Rough figures, taken from calculations and perturbed at random.

Applied to the As_Si defect at film site 9 of Si/a-Ti0.50Si0.50 interface sample 1 (coordination environment: 6 Ti, 3 Si), approximate r2SCAN (Ansatz, unrelaxed, k points: 2) gives the electron SBH shift as 0.0 eV.
The electron SBH shift for substitutional P on Si site 1 (2 Ge and 2 Si neighbors) in layer 3 of the a-Ti0.50(Si,Ge)0.50/Si0.5Ge0.5 interface (sample 12), according to approximate HSE06 + SOC, is about -0.8 eV.
Within approximate HSE06 + SOC, the electron SBH shift for C for Si in the film (site 1, with 4 Ti and 1 Si as neighbours) at a contact of amorphous Ti0.50Si0.50 on Si, sample 1 comes to 0.02 eV.
In approximate r2SCAN (VASP, relaxed, k points: 4), the electron SBH shift associated with substitutional Ga on Si site 1 (2 Ge and 2 Si neighbors) in layer 4 of the a-Ti0.50(Si,Ge)0.50/Si0.5Ge0.5 interface (sample 1) is about 0.6 eV.
With the approximate r2SCAN (VASP, relaxed) functional, the electron SBH shift for substitutional P on Si site 1 of plane 5, with 4 Si nearest neighbors, in sample 14 of an amorphous Ti0.50Si0.50 contact to Si works out to about -0.85 eV.
In the approximate r2SCAN (VASP, relaxed) description of C-doped a-Ti0.33Si0.67/Si contact sample 3 (dopant on Si site 2, layer 1, coordination: 1 Ti + 4 Si), the electron SBH shift is 0.07 eV.
Entry for Sb for Si in plane 2 (site 1, with 4 Si as neighbours) at a contact of amorphous Ti0.50Si0.50 on Si, sample 1: approximate r2SCAN (VASP, relaxed, cells: 2, spin orbit: False) electron SBH shift = about -0.19 eV.
The approximate HSE06 + SOC functional places the electron SBH shift for B_Si on the film side of the a-Ti0.50(Si,Ge)0.50/Si0.5Ge0.5 contact (wide sample 9, site 4, neighbors: 3 Ti + 1 Ge + 2 Si) at about 0.02 eV.
